These calculated values have been blurred a little, so none is exact

approximate HSE06 gives Hf occupying one Al site next to Ga at a site normally held by Al in wurtzite AlN (space group P63mc) a binding energy (positive if they attract) (Fermi level at mid-gap) of -0.2 eV. approximate HSE06 predicts that the H_i defect and P on the Ge sublattice on neighbouring sites in alpha-quartz GeO2 (space group P3121) has a fixed-charge binding energy (q = +2) of -0.45 eV. approximate HSE06 gives Ta on the Zr site beside substitutional La on the Zr sublattice in monoclinic ZrO2 (remark: the host may rearrange around La_Zr–Ta_Zr(+2); the host may rearrange around La_Zr(+2)) a binding energy (Fermi level at the host's own trapped hole's level) of -0.04 eV. approximate HSE06 predicts that a N_O substitution next to Sn on the Ga site in InGaZnO4 (space group P2/m) (an ordered alloy) (remark: the host may rearrange around N_O–Sn_Ga(+3); the host may rearrange around N_O(+2)) has a pair binding energy at total charge +3 of -1 eV. approximate HSE06 predicts that an oxygen atom at an interstitial site beside interstitial hydrogen in 4H-SiC (space group P63mc) has a binding energy (positive if they attract) (H_i(-1) + O_i(0) → H_i–O_i(-1)) of 0.4 eV. approximate HSE06 predicts that a complex of one Ge atom in place of a host Ga atom and F at an interstitial site at nearest-neighbour separation in wurtzite GaN (remark: F_i can rearrange into a lower defect) has a binding energy associated with Ge_Ga(+1) + F_i(-1) → Ge_Ga–F_i(0) of 0.44 eV. approximate HSE06 predicts that the Ni interstitial directly beside the C-on-Si substitution in Si-I has an energy released by the reaction C_Si(0) + Ni_i(0) → C_Si–Ni_i(0) of 0.13 eV. approximate HSE06 predicts that Ge on Al's site next to Ti on Al's site in α-Al2O3 (space group R-3c) (remark: some electrons of Ge_Al–Ti_Al(-3) may be the host's own) has a complex binding energy, Ge_Al(-2) + Ti_Al(-1) → Ge_Al–Ti_Al(-3) of -0.49 eV. approximate HSE06 gives As on Ge's site next to a vacancy of Ge in diamond-cubic Ge (space group Fd-3m) an energy released by the reaction As_Ge(+1) + v_Ge(-3) → As_Ge–v_Ge(-2) of 1.42 eV. approximate HSE06 predicts that the N_O-Li_i pair in monoclinic HfO2 has a binding energy (attraction positive) for N_O(-1) + Li_i(+1) → N_O–Li_i(0) of 0.36 eV. approximate HSE06 gives C in place of one O atom paired with a vacancy on the O site in beta-Ga2O3 a pair binding energy (C_O(-2) + v_O(0) → C_O–v_O(-2)) of 0.95 eV. approximate HSE06 gives the Mg_B substitutional defect and a vacancy left by a missing N atom on neighbouring sites in BN (space group F-43m) (remark: v_N can rearrange into a lower defect) an energy released by the reaction Mg_B(-1) + v_N(+1) → Mg_B–v_N(0) of 3.28 eV. approximate HSE06 predicts that Sn on In's site next to a vacancy of O in bixbyite In2O3 has a complex binding energy for total charge +1 of 0.28 eV.